Surrogate-model predictions

1. cubic boron nitride, C_i-La_B complex: ML-estimated HSE06 hybrid DFT pairing energy for La_B⁰ + C_i²⁻ -> (La_B-C_i)²⁻ (energy released on pairing) 1.55 eV
2. m-hafnium oxide, Re_Hf-N_O complex: surrogate HSE06 hybrid DFT (remark: shallow levels aren't counted) charge-state transition level (7+/8+) referenced to the VBM 0.15 eV
3. hexagonal lanthanum oxide (P-3m1), Fe_i-Nb_La complex: estimated HSE06 hybrid DFT pairing energy for Nb_La⁰ + Fe_i⁰ -> (Nb_La-Fe_i)⁰ (energy released on pairing) 0.79 eV
4. WSe2 (P63/mmc), Ru migration by the interstitial mechanism, bulk 2H, charge +1: ML-estimated r2SCAN meta-GGA migration barrier 1.26 eV
5. α-alumina, Mn_i-Fe_i complex: ML-HSE06 hybrid DFT pairing energy for Fe_i²⁺ + Mn_i²⁺ -> (Fe_i-Mn_i)⁴⁺ (energy released on pairing) -0.94 eV
6. C (Fd-3m), P on C's site next to Ti on C's site: ML-predicted HSE06 hybrid DFT pairing energy for P_C⁰ + Ti_C⁻ -> (P_C-Ti_C)⁻ (energy released on pairing) 0.94 eV
7. ZrO2 (P42/nmc), He migration by the interstitial mechanism, tetragonal, charge 0: ML-estimated HSE06 hybrid DFT migration barrier 1.19 eV
8. 4H-silicon carbide (P6_3mc), Mg_Si-As_C complex: ML-HSE06 hybrid DFT pairing energy for As_C⁺ + Mg_Si⁺ -> (As_C-Mg_Si)²⁺ (energy released on pairing) 0.41 eV
9. sinoite (disilicon dinitride oxide), Fe_i-Na_Si complex: ML-HSE06 hybrid DFT pairing energy for Na_Si⁻ + Fe_i⁺ -> (Na_Si-Fe_i)⁰ (energy released on pairing) 2.5 eV
10. diamond cubic silicon, N_Si-F_Si complex: ML-predicted HSE06 hybrid DFT pairing energy for F_Si⁺ + N_Si⁰ -> (F_Si-N_Si)⁺ (energy released on pairing) 3.1 eV
11. cubic indium oxide, Zn_In-B_In complex: ML-predicted HSE06 hybrid DFT pairing energy for Fermi energy at mid-gap (energy released on pairing) 0.12 eV
12. ordered Hf0.5Zr0.5O2 (Pc), Va_Hf-Al_Zr complex, ordered alloy structure: estimated HSE06 hybrid DFT pairing energy for Al_Zr⁻ + Va_Hf²⁻ -> (Al_Zr-Va_Hf)³⁻ (energy released on pairing) 0.49 eV
13. zinc-blende Si0.5Ge0.5, Zr_Si-P_Si complex, ordered alloy structure: ML-predicted HSE06 hybrid DFT pairing energy for P_Si⁺ + Zr_Si⁰ -> (P_Si-Zr_Si)⁺ (energy released on pairing) 0.07 eV
14. hexagonal gallium nitride, Va_Ga-Mg_Ga complex: surrogate HSE06 hybrid DFT pairing energy for Mg_Ga⁰ + Va_Ga⁺ -> (Mg_Ga-Va_Ga)⁺ (energy released on pairing) 1.01 eV
15. GeO2 (germanium dioxide) (P4_2/mnm), H_i diffusion, rutile, singly negative: ML-HSE06 hybrid DFT migration barrier 0.71 eV
16. α-quartz SiO2 (P3221), Ca on Si's site next to Hf on Si's site: surrogate HSE06 hybrid DFT pairing energy for Ca_Si²⁺ + Hf_Si⁰ -> (Ca_Si-Hf_Si)²⁺ (energy released on pairing) 0.65 eV
17. beta-Ga2O3 (C2/m), Ba on Ga's site next to Se on O's site: surrogate HSE06 hybrid DFT pairing energy for Ba_Ga⁺ + Se_O²⁺ -> (Ba_Ga-Se_O)³⁺ (energy released on pairing) 2.31 eV
18. gallium antimonide-I, K_i-Cu_i complex: ML-estimated HSE06 hybrid DFT pairing energy for neutral defects (energy released on pairing) 0.02 eV
19. ZnTe (F-43m), La on Zn's site next to Y on Zn's site: surrogate HSE06 hybrid DFT pairing energy for La_Zn⁺ + Y_Zn⁺ -> (La_Zn-Y_Zn)²⁺ (energy released on pairing) -0.21 eV
20. Y3Al5O12 (YAG) (Ia-3d), interstitial vanadium diffusion, garnet, triply positive: estimated r2SCAN meta-GGA migration barrier 1.15 eV
21. ZrSiO4 (I41/amd), Pd migration by the interstitial mechanism, zircon-type, charge +3: estimated HSE06 hybrid DFT migration barrier 0.8 eV
22. hafnon (hafnium silicate), Y_Hf-In_Hf complex: surrogate HSE06 hybrid DFT pairing energy for neutral defects (energy released on pairing) 0.34 eV
23. cubic yttrium oxide (Ia-3), Fe_Y-F_O complex: ML-estimated HSE06 hybrid DFT pairing energy for F_O⁻ + Fe_Y⁻ -> (F_O-Fe_Y)²⁻ (energy released on pairing) 0.52 eV
24. BeO (beryllium oxide) (P6_3mc), Hf–vacancy pair moving on the Be sublattice, wurtzite, net charge 0: surrogate r2SCAN meta-GGA migration barrier 2.55 eV